ML-r2SCAN+rVV10 predicts that monoclinic Mn2ZrTe4 [#12] (remark: without LO-TO splitting) has a highest optical phonon frequency at Γ of 203 cm^-1.
ML-r2SCAN+rVV10 predicts that the (100) surface plane of monoclinic BaNi2S3 [#11] has a surface energy σ of 0.61 J m⁻².